crystal  symmetry  system  functional  remark  result
Hf2Tl8GaRu8O31  Imm2  -  ML-DFT-r2SCAN  without LO-TO splitting  top optical phonon 733 cm-1
YMn6AgSb6  Pm  -  ML-DFT-r2SCAN  without LO-TO splitting  top optical phonon 218 cm-1
osmium zinc silicide OsZn2Si  I4/mmm  (001) slab  ML-DFT-r2SCAN  -  work function 3.9 eV
monolayer phosphorene in contact with CoSi2(110)  -  -  ML-r2SCAN+rVV10  -  unrelaxed work of separation 1.9 J/m²